The following values are all machine-learning estimates of the named functional's results, rather than calculations or measurements. Some random noise has been added.

The ML-estimated HSE06 hybrid DFT interstitial trapping energy (energy before capture minus energy after, neutral charge states throughout) for the C interstitial bound to a vacant site bordered by three C in substitutional positions in Si (silicon) is about 2.6 eV.
For an interstitial F atom at the interface of Ta on Si (100) (remark: an idealized interface), we find the ML-estimated r2SCAN meta-GGA segregation energy (energy change on moving the dopant from inside the semiconductor to its most stable interface site) to be about -1.7 eV.
Within the ML-estimated HSE06 hybrid DFT approximation, the binding energy of the complex (neutral pair from neutral constituents, isolated defects minus complex) for the Sc-H pair (Sc(Hf)–H(O)) in hafnium zirconate (No. 7, modeled as an ordered alloy) takes the value about 1.05 eV.
We consider interstitial Cr next to interstitial Sc in wurtzite ZnO (P63mc), for which the ML-estimated HSE06 hybrid DFT binding energy (positive if they attract) (between neutral defects) is 1.0 eV.
With exchange and correlation described by ML-estimated HSE06 hybrid DFT, the pairing energy (neutral pair from neutral constituents, isolated defects minus complex) for a Ca substitutional on Zn next to interstitial Cr in ZnO is 0.3 eV.
